Se96Sn4 glass
functional: ML-r2SCAN+rVV10
remark: a learned potential made the glass
elastic modulus: 12 GPa